Provenance: each value below was estimated by a machine-learned model emulating the named method, and none was calculated or measured. Some random noise has been added.

We report the estimated r2SCAN+rVV10 separation energy per unit area (after relaxation, impurity kept on the side that minimizes the energy) for orthorhombic perovskite-type LaScO3(100) covered first with N at a dose of 1.3e15 cm^-2 and then with W(110) (remark: this method failed a lab check: a work of adhesion's change between two substrates) as 0.8 J/m².
For B on a host lattice site as a nearest neighbour of substitutional La in Si (Fd-3m), the estimated HSE06 association energy (energy released on pairing, with all species neutral) is 1.3 eV.
Question: For substitutional Ba on the In site in the first coordination shell of one Cu atom in an interstitial position in zinc-blende InP (remark: all defects neutral), what is the defect-pair binding energy in estimated HSE06? Answer: 1.7 eV.
Checked the estimated r2SCAN+rVV10 relaxed adhesion energy (work per area to split the interface, minimized over which surface keeps the impurity) for an interface holding 5.0 atoms of S per square nanometre between K(110) and Ta-ended TaN(0001) (tungsten carbide structure) (remark: this method has passed no lab check, and failed one on pairs that react) and got about 1.3 J/m2.
The table lists the estimated r2SCAN segregation energy (best interface site versus semiconductor bulk, negative values favour pile-up) for substitutional Sn on the Si site at the buried interface of Nb-covered Si(001) (remark: an idealized interface) as -0.4 eV.
We report the estimated r2SCAN work of separation (relaxed, with the impurity staying on whichever surface gives the lower energy) for Ir(111) in contact with ZnTiO3(0001) (ilmenite structure) across an interface containing 1/2 ML of C (remark: not checked against measurements) as 0.8 J/m².
Note that the estimated r2SCAN+rVV10 relaxed separation work (lower of the values for leaving the impurity on the film or on the substrate) for the Cu(001)/pseudobrookite-type Ta3N5(110) junction incorporating C at a dose of 4.4e14 cm^-2 (remark: this method failed its lab check) is 1.37 J/m².
Here the best-site segregation energy (interface minus semiconductor interior) for interstitial Ru at the interface that Ge(110) forms with HfN (rock salt) (remark: an idealized interface) is given by estimated r2SCAN as -2.52 eV.
When a film of Al3Sc(111) on WSi2(001) (molybdenum disilicide structure) with an amount of N equivalent to 0.42 ML at the interface (remark: not checked against measurements) is treated with estimated r2SCAN, the relaxed separation work is 2.0 J/m2.
The estimated HSE06 binding energy for In at a site normally held by Ge paired with Mn on the Ge sublattice at nearest-neighbour distance in germanium (remark: all defects neutral) is 0.3 eV.
Note that the estimated r2SCAN separation energy per unit area (after relaxation, impurity kept on the side that minimizes the energy) for RuAl(110) deposited over 9.6 C atoms per square nanometre on fluorite-type CaF2(110) (remark: not checked against measurements) is 0.5 J/m².
Checked the estimated r2SCAN segregation energy (negative when the best interface site is more stable than a site inside the semiconductor) for the Hf2Ni/Si(001) interface with interstitial Cl (remark: an idealized interface) and got -4.4 eV.
For a system consisting of H on the N sublattice and the Cr_i defect on neighbouring sites in cubic BN, the estimated HSE06 defect-pair binding energy (all species neutral, positive for attraction) is 6.12 eV.
For one Cr atom in an interstitial position located at the Ge(001)/Pb (fcc) boundary (remark: an idealized interface), the estimated r2SCAN dopant segregation energy (best interface site relative to the semiconductor interior, negative if the interface is preferred) is -1.6 eV.
As for the P-on-Al substitution adjacent to the Ti interstitial in θ-Al2O3, the complex binding energy (sum of the two neutral formation energies minus that of the neutral pair) with estimated HSE06 comes out at 4.1 eV.
